Machine-learning estimates for materials that may not exist (not simulated directly)

[ML-DFT-r2SCAN] amorphous SiO2/HfO2 with an oxide layer of 75% Ga and 25% Po (remark: a learned potential made the glass; this method failed a lab check; the HfO2 is largely crystalline): ΔVT = -0.29 V
[ML-DFT-r2SCAN] a-SiO2/a-HfO2 interface with Ca–V oxide interlayer (cation ratio 75:25) (remark: a learned potential made the glass; this method failed a lab check; the HfO2 is largely crystalline): ΔVT = -0.66 V